{"compound": "amorphous Ge53Si8Se18Te21", "method": "ML-r2SCAN+D3", "remark": "a learned potential made the glass", "estimated band gap (tail states excluded) [eV]": 1.2}
{"compound": "amorphous 50.4Al2O3–34.7GeO2–14.9Y2O3 (mol%)", "method": "ML-HSE06", "remark": "a learned potential made the glass", "estimated electronic band gap taking tail states into account [eV]": 5.1}
{"compound": "amorphous As62Se38", "method": "ML-HSE06", "remark": "a learned potential made the glass", "estimated band gap (tail states excluded) [eV]": 1.9}
{"compound": "amorphous La49Si41Y10 oxynitride with 40% N", "method": "ML-HSE06", "remark": "a learned potential made the glass", "estimated electronic band gap taking tail states into account [eV]": 3.8}
{"compound": "amorphous 84.4SiO2–11.5MgO–4.2Al2O3 (mol%)", "method": "ML-HSE06", "remark": "a learned potential made the glass", "estimated electronic band gap taking tail states into account [eV]": 5.8}
{"compound": "amorphous As24Se48S28", "method": "ML-HSE06", "remark": "a learned potential made the glass", "estimated band gap (tail states excluded) [eV]": 2.4}
{"compound": "amorphous 53.1La2O3–43.8SiO2–3.1Ta2O5 (mol%)", "method": "ML-r2SCAN", "remark": "a learned potential made the glass", "estimated electronic band gap taking tail states into account [eV]": 4.2}
{"compound": "amorphous Ga16Se84", "method": "ML-r2SCAN+D3", "remark": "a learned potential made the glass", "estimated band gap (tail states excluded) [eV]": 1.3}
{"compound": "amorphous Si32Sb9Te36Se23", "method": "ML-r2SCAN+D3", "remark": "a learned potential made the glass", "estimated band gap (tail states excluded) [eV]": 1.6}
{"compound": "amorphous Ti71Sc22Si7 oxide", "method": "ML-r2SCAN", "remark": "a learned potential made the glass", "estimated electronic band gap taking tail states into account [eV]": 2.9}
{"compound": "amorphous Si71Sr23Sc6 oxide", "method": "ML-r2SCAN", "remark": "a learned potential made the glass", "estimated electronic band gap taking tail states into account [eV]": 4.4}
{"compound": "amorphous Al28Ge19S53", "method": "ML-r2SCAN+D3", "remark": "a learned potential made the glass", "estimated band gap (tail states excluded) [eV]": 2.2}
{"compound": "amorphous 41.7Al2O3–56.1SiO2–2.2Y2O3 (mol%)", "method": "ML-HSE06", "remark": "a learned potential made the glass", "estimated electronic band gap taking tail states into account [eV]": 5.6}
{"compound": "amorphous Si0.62Al0.31Ti0.07O1.252N0.395", "method": "ML-r2SCAN", "remark": "a learned potential made the glass", "estimated electronic band gap taking tail states into account [eV]": 2.3}
{"compound": "amorphous Ge18Ga19Al4Te59", "method": "ML-HSE06", "remark": "a learned potential made the glass", "estimated band gap (tail states excluded) [eV]": 1.5}
{"compound": "amorphous Ge28Si13S59", "method": "ML-HSE06", "remark": "a learned potential made the glass", "estimated band gap (tail states excluded) [eV]": 2.8}
{"compound": "amorphous Sb42Si7Se36S15", "method": "ML-HSE06", "remark": "a learned potential made the glass", "estimated band gap (tail states excluded) [eV]": 1.9}
{"compound": "amorphous Si73La18Y9 oxynitride with 20% N", "method": "ML-r2SCAN", "remark": "a learned potential made the glass", "estimated electronic band gap taking tail states into account [eV]": 3.6}
{"compound": "amorphous Mg45Ge42La13 oxynitride with 38% N", "method": "ML-HSE06", "remark": "a learned potential made the glass", "estimated electronic band gap taking tail states into account [eV]": 3.6}
{"compound": "amorphous 78MgO–22TeO2 (mol%)", "method": "ML-HSE06", "remark": "a learned potential made the glass", "estimated electronic band gap taking tail states into account [eV]": 4.0}
{"compound": "amorphous Ga21S13Se66", "method": "ML-HSE06", "remark": "a learned potential made the glass", "estimated band gap (tail states excluded) [eV]": 1.9}
{"compound": "amorphous Ge13Ga4Te83", "method": "ML-r2SCAN+D3", "remark": "a learned potential made the glass", "estimated band gap (tail states excluded) [eV]": 0.9}
{"compound": "amorphous La67Al33 oxide", "method": "ML-r2SCAN", "remark": "a learned potential made the glass", "estimated electronic band gap taking tail states into account [eV]": 4.0}
{"compound": "amorphous As42Si8Te42Se8", "method": "ML-r2SCAN+D3", "remark": "a learned potential made the glass", "estimated band gap (tail states excluded) [eV]": 1.2}
{"compound": "amorphous 79.5SiO2–20.5Sc2O3 (mol%)", "method": "ML-HSE06", "remark": "a learned potential made the glass", "estimated electronic band gap taking tail states into account [eV]": 5.6}
{"compound": "amorphous Ga65Sb35", "method": "ML-r2SCAN+D3", "remark": "a learned potential made the glass", "estimated band gap (tail states excluded) [eV]": 1.4}
{"compound": "amorphous Si63Mg27Sm10 oxynitride with 31% N", "method": "ML-HSE06", "remark": "a learned potential made the glass", "estimated electronic band gap taking tail states into account [eV]": 4.4}
{"compound": "amorphous 39.7MgO–17.9Al2O3–14.6Sc2O3–27.8SiO2 (mol%)", "method": "ML-r2SCAN", "remark": "a learned potential made the glass", "estimated electronic band gap taking tail states into account [eV]": 4.2}
{"compound": "amorphous Si0.82La0.18O1.366N0.363", "method": "ML-r2SCAN", "remark": "a learned potential made the glass", "estimated electronic band gap taking tail states into account [eV]": 3.5}
{"compound": "amorphous As35Ge19S46", "method": "ML-HSE06", "remark": "a learned potential made the glass", "estimated band gap (tail states excluded) [eV]": 2.3}
{"compound": "amorphous Sb19Ge15As4Se62", "method": "ML-HSE06", "remark": "a learned potential made the glass", "estimated band gap (tail states excluded) [eV]": 2.2}
{"compound": "amorphous Ge47Te36Se17", "method": "ML-HSE06", "remark": "a learned potential made the glass", "estimated band gap (tail states excluded) [eV]": 1.4}